AlPSe$_{3}$ (150) surface [Cmc2$_{1}$, No. 36], from the bulk band edges by ML-HSE06 hybrid DFT → electron affinity (EA) 4.27 eV
SrScAgSe3 [Cmcm], (010) surface, from the bulk band edges by ML-HSE06 hybrid DFT → electron affinity (EA) 1.70 eV
C$_{6}$H$_{12}$CuN$_{4}$OS$_{2}$ (010) surface [Cc, No. 9], from the bulk band edges by ML-HSE06 hybrid DFT → electron affinity (EA) 3.39 eV
MnNbSbO$_{6}$ (100) surface [Pmmm, No. 47], from the bulk band edges by ML-HSE06 hybrid DFT → electron affinity (EA) 4.59 eV
Zn2Sn2Sb3P [C2], (100) surface, from the bulk band edges by ML-r2SCAN+rVV10 → electron affinity (EA) 4.37 eV
CuZrF$_{6}$ (01$\bar{1}$2) surface [R$\bar{3}$m, No. 166], from the bulk band edges by ML-r2SCAN+U → electron affinity (EA) 6.35 eV
Y$_{7}$Ga$_{2}$Sb$_{7}$Se$_{21}$S$_{3}$ (101) surface [P1, No. 1], from the bulk band edges by ML-HSE06 hybrid DFT → electron affinity (EA) 4.07 eV
Y$_{7}$ScSe$_{4}$O$_{8}$ (01$\bar{1}$1) surface [P$\bar{3}$m1, No. 164], from the bulk band edges by ML-r2SCAN meta-GGA → electron affinity (EA) 2.49 eV